Machine-learning estimates, not calculations

Within estimated HSE06, P occupying one Ge site immediately neighbouring S substituting for Ge in diamond-cubic Ge (Fd-3m) is found to have an energy lowering upon pairing, P_Ge(+1) + S_Ge(0) + 2 e⁻ → P_Ge–S_Ge(-1) of 0.94 eV.
Within estimated HSE06, the first-neighbour pair formed by the Cu_Hf substitutional defect and La at a site normally held by Hf in monoclinic HfO2 (P21/c) is found to have an equilibrium binding energy at the conduction band's bottom of -0.13 eV.
Ti_Si–V_Si pair [+4] in SiC (3C) was studied in surrogate HSE06, where its migration energy equals 5.42 eV.
Within ML-predicted HSE06, one Li atom in an interstitial position with one H atom in an interstitial position as its nearest neighbour in diamond cubic Si (Fd-3m) is found to have a binding energy for all-neutral constituents of 1.59 eV.
Within ML-predicted HSE06, C on N's site next to interstitial N in wurtzite GaN (remark: shallow levels aren't counted) is found to have a charge transition level (+2/0) below the conduction band minimum of 1.82 eV.
Within estimated HSE06, a single H interstitial with a single Mn atom replacing Ga as its nearest neighbour in crystalline InGaZnO4, with Ga and Zn ordered in rows (remark: shallow levels aren't counted) is found to have a CBM-referenced depth of ε(+3/+2) of 2.97 eV.
Within ML-estimated r2SCAN, the +2 state of interstitial Si in AlN (P63mc) (wurtzite) is found to have an energy barrier for diffusion (excluding formation) of 1.35 eV.
Within ML-predicted HSE06, a complex of B replacing a Ti atom and a Ta_Ti substitution in rutile TiO2 (P42/mnm) (remark: shallow levels aren't counted) is found to have an energy of the +2/+1 transition above the valence band top of 0.37 eV.
Within surrogate HSE06, the P_Si-Te_O pair in alpha-quartz SiO2 is found to have a charge-neutral pair binding energy of 1.46 eV.
A complex of indium on the boron site and a cobalt atom at an interstitial site in h-BN (P63/mmc) was studied in ML-estimated HSE06 (remark: shallow levels aren't counted), where its thermodynamic 0/-1 level above the valence band equals 4.22 eV.
A complex of Zn in place of one In atom and interstitial F in zinc-blende InP (F-43m) was studied in ML-estimated HSE06 (remark: shallow levels aren't counted), where its 0/-2 level, VBM-referenced equals 0.83 eV.
Within ML-estimated HSE06, iodine on the oxygen site paired with a titanium atom occupying a zirconium site in Hf0.5Zr0.5O2 in hafnia's polar orthorhombic form, with Hf and Zr in alternate (001) planes is found to have a reaction energy gain for I_O(+1) + Ti_Zr(-1) → I_O–Ti_Zr(0) of 0.99 eV.
Within estimated HSE06, a nearest-neighbor pair of titanium at an aluminum site and a lutetium atom occupying an aluminum site in α-Al2O3 is found to have a binding energy with pair and constituents neutral of 0.1 eV.
P on N's site next to interstitial Li in orthorhombic Si2N2O was studied in ML-HSE06, where its neutral-state association energy equals 0.76 eV.
Within ML-estimated HSE06, the nearest-neighbour pair of the Nb_W substitutional defect and Ge substituting for W in bulk 2H-WSe2 (remark: shallow levels aren't counted) is found to have a position of the 0/-1 level above the VBM of 0.05 eV.
Mg substituting for Ga as a nearest neighbour of one Cd atom in place of a host Ga atom in zinc-blende GaAs was studied in ML-estimated HSE06, where its binding energy (positive if they attract) (Cd_Ga(-1) + Mg_Ga(-1) → Cd_Ga–Mg_Ga(-2)) equals -0.3 eV.